ML estimates for real and hypothetical materials (not calculations):

We ran ML-r2SCAN+rVV10 on ZrCu₂TeS₂ (C2/m) and found that its vibrational contribution to the free energy at 200 K is 9 meV/atom.
We ran ML-r²SCAN on SrMo6S8 (R-3) and found that its vibrational contribution to the free energy at 200 K is 27 meV/atom.
We ran ML-r2SCAN+rVV10 on ThBiCa₄O (I4mm) and found that its vibrational contribution to the free energy at 200 K is 1 meV/atom.
When CsPrSi₂O₆ (P1̄) is calculated with ML-r²SCAN, the vibrational contribution to the free energy at 200 K is 65 meV/atom.
We ran ML-r²SCAN on RuCa₃O₆ (P2₁/c) and found that its vibrational contribution to the free energy at 200 K is 49 meV/atom.
When Rb2Te5 (P212121) is calculated with ML-r2SCAN+rVV10, the vibrational contribution to the free energy at 200 K is -36 meV/atom.
When HgLaS₂ (Pnma) is calculated with ML-r2SCAN+rVV10, the vibrational contribution to the free energy at 200 K is -7 meV/atom.
We ran ML-r²SCAN on FeZnON (Pca2₁) and found that its vibrational contribution to the free energy at 200 K is 52 meV/atom.
When IrCa₃S₆ (R3̄) is calculated with ML-r²SCAN, the vibrational contribution to the free energy at 200 K is 21 meV/atom.
We ran ML-r2SCAN+U on PtFeAlO₄ (Pnma) and found that its vibrational contribution to the free energy at 200 K is 64 meV/atom.
We ran ML-r²SCAN on TaTlO₄ (P2₁/c) and found that its vibrational contribution to the free energy at 200 K is 46 meV/atom.
We ran ML-r2SCAN+U on Cu₂Fe₂TaSbO₁₀ (Cm) and found that its vibrational contribution to the free energy at 200 K is 57 meV/atom.